Machine-learning estimates, not calculations

Cmcm ScGe(111)/Fm-3m DyH2(111) stack by ML-estimated r2SCAN+rVV10 => work of separation 1.48 J m⁻²
Ni(111) in contact with SiO2(100) (rutile type) by ML-estimated r2SCAN+rVV10 (remark: this method failed a lab check: a work of adhesion's change between two substrates) => work of separation 0.59 J m⁻²
Pna21 MgSiN2(010) on R-3c RhF3(01-12) by ML-estimated r2SCAN+rVV10 => work of separation 2.71 J m⁻²
P6222 NbGe2(0001) on I41/amd ThCl4(101) by ML-estimated r2SCAN+rVV10 (remark: this method failed a lab check: work of separation) => work of separation 0.71 J m⁻²
I4/mmm Pt2Si(101)/I4/mcm Fe2B(101) stack by ML-estimated r2SCAN+rVV10 => work of separation 3.09 J m⁻²
I-42d SiO2(001)/P2/c MgWO4(010) stack by ML-estimated r2SCAN+rVV10 => work of separation 1.78 J m⁻²
Im-3m Li(100)/P4/mbm RbAlF4(001) stack by ML-estimated r2SCAN+rVV10 (remark: this method failed a lab check: work of separation) => work of separation 0.24 J m⁻²
Na(110) in contact with CuAl2-type Ta2Si(112) by ML-estimated r2SCAN+rVV10 (remark: this method has passed no lab check, and failed one on pairs that react) => work of separation 1.39 J m⁻²
R-3m Ca2Pt3O8(0001)/R-3c GaF3(01-12) stack by ML-estimated r2SCAN+rVV10 => work of separation 0.72 J m⁻²
Pm-3m LaSn3(100) on P63mc MgTe(10-10) by ML-estimated r2SCAN+rVV10 (remark: this method failed a lab check: work of separation) => work of separation 0.72 J m⁻²
R-3m KErTe2(10-11) on P-3m1 Mg3Sb2(0001) by ML-estimated r2SCAN+rVV10 => work of separation 0.53 J m⁻²
P6_3/mmc Mo2GaC(0001)/Fm-3m GeTe(111) stack by ML-estimated r2SCAN+rVV10 (remark: this method failed a lab check: work of separation) => work of separation 2.65 J m⁻²